Surrogate-model predictions

crystal; system; functional; hopping barrier for long-range diffusion [eV]
HfO2; interstitial I atom in charge state -1, monoclinic; surrogate r2SCAN; 1.75